Machine-learning estimates, not calculations

Calculations on the nearest-neighbour pair of the Sc-on-Al substitution and substitutional Li on the Al site in α-Al2O3 (space group R-3c) with ML-predicted HSE06 yield a binding energy of the 0 complex of 0.48 eV.